crystal & symmetry & functional & remark & predicted band gap [eV] \\
\hline
Nb2Pt3Se8 & Pbam & ML-DD-RSH-CAM with spin-orbit coupling & - & 0.99 \\
Ca$_2$GeP$_4$ & No. 122 & ML-hybrid DFT (HSE06) & - & 1.47 \\
CaLaMgNbO$_6$ & No. 83 & ML-hybrid DFT (HSE06) & - & 4.99 \\
CaDyScSe$_4$ & No. 10 & ML-hybrid DFT (HSE06) & 4f levels left out & 1.68 \\
Ca$_{12}$Mg$_8$Sb$_5$Br$_{25}$ & No. 42 & ML-DD-RSH-CAM with spin-orbit coupling & - & 2.59 \\
InBi$_3$Se$_3$S$_3$ & No. 1 & ML-HSE06+D3 & - & 1.45 \\
CsMgCl$_3$ & No. 194 & ML-hybrid DFT (HSE06) & - & 6.67 \\
ordered Cs$_{0.5}$Rb$_{0.5}$VF$_6$ & No. 72 & ML-hybrid DFT (HSE06) & - & 4.92 \\
La$_2$YTe$_3$ & No. 71 & ML-hybrid DFT (HSE06) & - & 0.00 \\
MgInGaGeP$_4$ & No. 82 & ML-hybrid DFT (HSE06) & - & 2.13 \\
LaSr$_2$NbN$_4$ & No. 152 & ML-DD-RSH-CAM with spin-orbit coupling & - & 3.50 \\
RbCdI$_2$Cl & No. 166 & ML-hybrid DFT (HSE06) & - & 3.32 \\
TlBiH$_2$F$_8$ & No. 2 & ML-hybrid DFT (HSE06) & - & 4.11 \\
Li$_4$UTeO$_8$ & No. 139 & ML-hybrid DFT (HSE06) & - & 3.82 \\
Na$_2$BaCd$_3$Ga$_2$S$_8$ & No. 81 & ML-hybrid DFT (HSE06) & - & 3.04 \\
Ru$_2$HfSb & No. 155 & ML-hybrid DFT (HSE06) & - & 0.00 \\
C$_{14}$H$_{18}$Cl$_3$NO$_2$S & No. 4 & ML-hybrid DFT (HSE06) & - & 4.96 \\
Ag3S4Cl & C2 & ML-HSEsol & - & 1.53 \\
Na2YSbO & P4/mmm & ML-hybrid DFT (HSE06) & - & 0.27 \\
Y2GaN3 & C2/c & ML-hybrid DFT (HSE06) & - & 2.98 \\
KTlAl$_2$Br$_8$ & No. 148 & ML-hybrid DFT (HSE06) & - & 5.26 \\
LiGeF6 & P-1 & ML-hybrid DFT (HSE06) & - & 4.47 \\
Cs2K2ZnIn2As4 & Pccm & ML-hybrid DFT (HSE06) & - & 1.37 \\
LaSc$_7$Zn$_2$Sb$_{10}$ & No. 87 & ML-hybrid DFT (HSE06) & - & 0.00 \\
Li$_2$SrC$_3$ & No. 139 & ML-DD-RSH-CAM with spin-orbit coupling & - & 2.22 \\
CaYScHfO6 & Pc & ML-hybrid DFT (HSE06) & - & 6.32 \\
Sr$_7$Bi$_4$Pd$_7$Se$_7$S$_{17}$ & No. 113 & ML-hybrid DFT (HSE06) & - & 0.90 \\
C$_{24}$H$_{30}$Dy$_2$O$_{18}$P$_6$ & No. 2 & ML-hybrid DFT (HSE06) & 4f levels left out & 4.87 \\
Ca$_3$K$_2$AgAs$_2$ & No. 12 & ML-hybrid DFT (HSE06) & - & 0.00 \\
Ba$_2$SrCu$_2$WO$_8$ & No. 123 & ML-hybrid DFT (HSE06) & - & 2.49 \\
(KrCl$_2$)$_2$·BiCl & No. 8 & ML-hybrid DFT (HSE06) & - & 3.02 \\
Si53Sn & F-43m & ML-hybrid DFT (HSE06) & - & 0.78 \\